Pd₂Lu₂O₇ (Fd3̄m), T = 300 K by ML-DFT-r2SCAN => four phonon percent of heat carrying phonons scattering 7
LiB6Ge (Amm2) by ML-DFT-r2SCAN => vibrational free energy (50 K) 112 meV/atom